formula	symmetry	theory	index of refraction at 589 nm for light polarized perpendicular to the c-axis
Ga$_3$Rh$_5$O$_{12}$	R3, rhombohedral	ML-r2SCAN shifted to the HSE06 gap	2.78